Estimates, from a fitted model

Columns: ML-estimated Debye temperature [K]; ML-estimated linear thermal expansion coefficient [ppm/K]
SrIr2(BO4)2 363 8.5
Zn2FeReO6 421 8.5
TlAs2NaO6 297 17.3
BaZrGe 215 12.3
Pd0.3Mo0.7Se2 205 12.1
TaB2Rh2 (space group Cc) 329 7.9
In2Na0.6Pt0.4 185 19.7
Cu0.1Mn0.9 418 15.4
Ti4Re2O8 491 8.1
NiPd2 321 13.7
Sn2I 152 21.6
LaNi4AsO4 364 14.2
Mn0.6Al0.4Ni3 445 12.4
Ga3SmBi2 (space group P-3m1) 175 14.9
WGa2 327 10.5
AuRu4Ge12 356 10.9
ZrMgS3 352 11.4
YbV6Al6 491 10.5
Ta1.3Ru0.7 327 6.4
ScSbRh (space group Pnma) 275 12.4
Cu2BiAg 183 19.6
BaCaAg2PAs 250 15.7
ScPtCo 289 12.0
HgNi3S 244 13.5
PSe2 157 22.0
Co2V 463 10.2
Ba0.92Ni4Sb4.2Si7.8 380 11.1
Ge2Os 383 9.3
Sn0.88In0.12Te 188 19.7
Sr2CuTe0.5Mo0.5O6 406 11.2
O0.42Co0.58Ge2 (space group I4/mcm) 363 13.6
Er3Sn13Rh4 246 13.7